Machine-learning estimates for possibly hypothetical materials (not simulated directly)

YAl3(BO3)4 (yttrium aluminum borate) (R32, no. 155) by ML-r²SCAN (remark: without LO-TO splitting) -> ω_max(Γ) 1353 1/cm
RbKMg2H6 (C2/c, no. 15) by ML-r²SCAN (remark: without LO-TO splitting) -> ω_max(Γ) 1414 1/cm
Ca3SnTeSe4 (Pc) by ML-r²SCAN+rVV10 (remark: without LO-TO splitting) -> ω_max(Γ) 261 1/cm
MgMn8Si10O30 (P1) by ML-r²SCAN+U (remark: without LO-TO splitting) -> ω_max(Γ) 1118 1/cm
Pr4Cr7Co6Ge11 (Ibam, no. 72) by ML-r²SCAN (remark: without LO-TO splitting) -> ω_max(Γ) 297 1/cm
Sm6Al3Cr4Fe3O24 (P2_1/c, no. 14) by ML-r²SCAN (remark: without LO-TO splitting) -> ω_max(Γ) 759 1/cm
TiV5O8 (F-43m, no. 216) by ML-PBEsol+U (remark: without LO-TO splitting) -> ω_max(Γ) 655 1/cm
Sc2PtSi3 (P6/mmm, no. 191) by ML-r²SCAN (remark: without LO-TO splitting) -> ω_max(Γ) 487 1/cm
Mo2(BO3)F3 (Pm, no. 6) by ML-r²SCAN (remark: without LO-TO splitting) -> ω_max(Γ) 1272 1/cm
Ti9MnPbO22 (Pnma, no. 62) by ML-r²SCAN (remark: without LO-TO splitting) -> ω_max(Γ) 891 1/cm
CsYCu2OI4 (P2/m) by ML-r²SCAN (remark: without LO-TO splitting) -> ω_max(Γ) 593 1/cm
Sn2TeSe (Pm, no. 6) by ML-HSEsol (remark: without LO-TO splitting) -> ω_max(Γ) 149 1/cm
Li4Ti6MnN10 (P21) by ML-r²SCAN (remark: without LO-TO splitting) -> ω_max(Γ) 753 1/cm
VMo3Se8 (P-6m2, no. 187) by ML-r²SCAN+rVV10 (remark: without LO-TO splitting) -> ω_max(Γ) 374 1/cm
Na2Li3Br5 (C2/m, no. 12) by ML-r²SCAN+rVV10 (remark: without LO-TO splitting) -> ω_max(Γ) 288 1/cm
TlBrI (Fmm2) by ML-HSEsol (remark: without LO-TO splitting) -> ω_max(Γ) 183 1/cm
Rb9TlZn2Ge2Te13 (C2/m, no. 12) by ML-r²SCAN+rVV10 (remark: without LO-TO splitting) -> ω_max(Γ) 248 1/cm
GeMgNi (P-62m, no. 189) by ML-r²SCAN (remark: without LO-TO splitting) -> ω_max(Γ) 297 1/cm
Y4Al4O11 (P1, no. 1) by ML-r²SCAN (remark: without LO-TO splitting) -> ω_max(Γ) 743 1/cm
K2W2O7 (dipotassium ditungstate) (Cmc2_1, no. 36) by ML-r²SCANh (remark: without LO-TO splitting) -> ω_max(Γ) 977 1/cm
CaZnTaN3 (Cc) by ML-HSE06 (remark: without LO-TO splitting) -> ω_max(Γ) 898 1/cm
Ca3RuO5 (P-1, no. 2) by ML-r²SCAN (remark: without LO-TO splitting) -> ω_max(Γ) 659 1/cm
MgTaO3 (P-1, no. 2) by ML-r²SCAN (remark: without LO-TO splitting) -> ω_max(Γ) 744 1/cm
TiMn2Se2S4 (P-62m, no. 189) by ML-r²SCAN+rVV10 (remark: without LO-TO splitting) -> ω_max(Γ) 393 1/cm
Ba2GeS4 (P2_1/m, no. 11) by ML-r²SCANh (remark: without LO-TO splitting) -> ω_max(Γ) 415 1/cm
Nd6Y4C5N10O10 (P2/c, no. 13) by ML-r²SCAN (remark: without LO-TO splitting) -> ω_max(Γ) 2232 1/cm
Ba6AlN5 (P6_3/mcm, no. 193) by ML-r²SCAN (remark: without LO-TO splitting) -> ω_max(Γ) 733 1/cm
CaCu3S3 (R-3) by ML-r²SCAN (remark: without LO-TO splitting) -> ω_max(Γ) 332 1/cm
Ra2PuPtO6 (Fm-3m, no. 225) by ML-r²SCAN (remark: without LO-TO splitting) -> ω_max(Γ) 674 1/cm
K6Ca5GdTiF24 (P6/mmm, no. 191) by ML-r²SCAN (remark: without LO-TO splitting) -> ω_max(Γ) 557 1/cm
Ba2MgF6 (Cmce) by ML-r²SCAN (remark: without LO-TO splitting) -> ω_max(Γ) 534 1/cm
MnC10O2N8H8 (P-1, no. 2) by ML-r²SCAN+rVV10 (remark: without LO-TO splitting) -> ω_max(Γ) 3298 1/cm